# Values estimated by a neural network for materials that may not exist (not calculations)

With ML-GGA-PBEsol, we obtain for the (101) surface of Th3ScMnCo4Si7 (space group P42/mnm) an E<sub>vac</sub> − E<sub>F</sub> of 3.78 eV.
With ML-r²SCAN, we obtain for the interface between Sr<sub>3</sub>Co and a-Al<sub>2</sub>O<sub>3</sub>, with 2 interfacial O atoms per nm² (remark: a learned potential made the glass; this method failed a lab check) a metal gate effective work function of 3.15 eV.
With ML-r²SCAN, we obtain for the interface between Ba<sub>3</sub>Al and a-Al<sub>2</sub>O<sub>3</sub>, with 2 interfacial O atoms per nm² (remark: a learned potential made the glass) an unrelaxed work of separation of 2.42 J/m2.
Calculations on melt-quenched amorphous germanium-silicon-antimony-selenium (14 at.% Ge, 26 at.% Si, 26 at.% Sb and 34 at.% Se) with ML-r2SCAN+D3 (remark: a learned potential made the glass) yield an estimated electronic gap not counting tail states of 1.30 eV.
Calculations on melt-quenched amorphous Nb-Hf-La-O (cation ratio Nb:Hf:La = 53:25:22) with ML-r2SCAN with HSE06's shift (remark: a learned potential made the glass; this method failed a lab check) yield an estimated Tauc bandgap E<sub>g</sub> of 4.42 eV.
Calculations on Sn<sub>3</sub>Se<sub>4</sub>S<sub>2</sub> (space group C2/c) with ML-HSE yield a ΔH<sub>f</sub> of -0.40 eV per atom.
With ML-r2SCAN+rVV10 with HSE06 band edges, we obtain for Pm-3m MgAg(110) on I4/mmm Sr3Ti2O7(001) (remark: this method failed a lab check) an n-type barrier height of 0.21 eV.
With ML-r2SCAN with hybrid band edges, we obtain for a-AlPrO<sub>3</sub>/4H-SiC (remark: a learned potential made the glass; this method failed a lab check; 4f levels left out) an E<sub>c</sub>(insulator) - E<sub>c</sub>(semiconductor) of 0.72 eV.
Calculations on Ni<sub>4</sub>Cu<sub>3</sub>Ga<sub>2</sub>Zn<sub>2</sub>La<sub>4</sub> (space group R-3m) with ML-r²SCAN yield an estimated energy gap of 0.00 eV.
Calculations on cubic CdTe(110) on orthorhombic SrBi<sub>2</sub>Ta<sub>2</sub>O<sub>9</sub>(100) with ML-r2SCAN+rVV10 with HSE06 band edges yield an E<sub>v</sub>(film) - E<sub>v</sub>(substrate) of 2.44 eV.
With ML-r2SCAN with hybrid band edges, we obtain for a-As<sub>2</sub>Zr<sub>2</sub>O<sub>9</sub>/Ge (remark: a learned potential made the glass; this method failed a lab check) an E<sub>c</sub>(insulator) - E<sub>c</sub>(semiconductor) of 2.35 eV.
Calculations on Co<sub>8</sub>Ga<sub>8</sub>Te<sub>3</sub>S<sub>21</sub> (space group P2<sub>1</sub>/m) with ML-r2SCAN and r2SCAN+rVV10 yield a static dielectric constant of 12.2.
With ML-r²SCAN, we obtain for amorphous Al59Mg23Si13Ti5 oxide (remark: a learned potential made the glass) a formation energy E<sub>f</sub> of -3.06 eV per atom.
Calculations on the Au(100)/single-layer WSi<sub>2</sub>N<sub>4</sub> contact with ML-r2SCAN+rVV10 with HSE06 band edges (remark: this method failed a lab check) yield an n-type barrier height of 1.48 eV.
Calculations on CdEr<sub>2</sub>Te<sub>4</sub> (space group Fd-3m) (at 300 kelvin) with ML-r²SCAN yield a lattice thermal conductivity κ<sub>pure</sub> of isotopically pure material of 2.49 W/(m·K).
With ML-HSEsol, we obtain for HgMg<sub>3</sub>Se<sub>4</sub> (space group P-43m) an optical dielectric constant of 5.13.
Calculations on NiP<sub>4</sub>F<sub>12</sub> (space group I-43m) with ML-r2SCAN+rVV10 yield a hole effective mass m<sub>h</sub>* of 5.6 m_e.
Calculations on Al<sub>2</sub>CdGeAs<sub>4</sub> (001) (space group I-42m) with ML-r2SCAN+rVV10 yield a γ<sub>surf</sub> of 1.00 J/m2.
Calculations on the V<sub>5</sub>Si<sub>3</sub>/GaN(10-10) interface with ML-r2SCAN with HSE06 band edges (remark: this method failed a lab check) yield an n-type barrier height of 0.82 eV.
Calculations on PbFCl-type LaSF(001) on ferroelectric orthorhombic HfO<sub>2</sub>(100) with ML-r2SCAN+rVV10 with HSE06 band edges yield an E<sub>v</sub>(film) - E<sub>v</sub>(substrate) of 1.57 eV.
Calculations on IrGd<sub>4</sub>Te<sub>3</sub> (space group R-3m) with ML-r2SCAN+rVV10 yield a bulk modulus B of 64 GPa.
Calculations on GaSrGe<sub>4</sub>H<sub>3</sub>Br (space group Cm) with ML-r²SCAN yield an electron band mass of 0.237 m_e.
With ML-r²SCAN, we obtain for Rh alloyed with Ni (T = 600 K) a Gibbs energy of GB segregation of -0.20 eV.
Calculations on Sc<sub>2</sub>SbS<sub>7</sub> (space group C2) with ML-HSE yield an estimated energy gap of 1.38 eV.
With ML-HSE, we obtain for the (111) surface of BaS (space group Fm-3m) (from the bulk band edges) an ionization energy of 4.07 eV.
Calculations on ZrCu5 on 4H-SiC(000-1) with ML-r²SCAN yield an areal energy density of the interface of 1.38 J/m2.
With ML-HSE, we obtain for O-site N in lanthanum disilicate (space group P-1) (remark: further charges may be stable) a (0/-) acceptor level above the valence band of 2.16 eV.
Calculations on Mo(110) on top of Pb-terminated PbTiO<sub>3</sub>(100) with ML-r2SCAN+rVV10 with HSE06 band edges yield an n-type barrier height of 0.69 eV.
With ML-r²SCAN, we obtain for SrNb6O16 (space group Cm) a G of 63 GPa.
Calculations on the interface between crystalline Nb<sub>3</sub>HfC<sub>4</sub> and a-HfO<sub>2</sub> with ML-r²SCAN (remark: a learned potential made the glass) yield an unrelaxed work of separation of 1.76 J/m2.
With ML-r2SCAN+rVV10, we obtain for GaN<sub>2</sub>H<sub>5</sub>F<sub>2</sub> (space group Pc) an electron band mass of 0.50 m_e.
With ML-r²SCAN, we obtain for Cu<sub>5</sub>Co<sub>3</sub>ZnSe<sub>12</sub> (space group P-4) a Drude plasma frequency of 2.16 eV.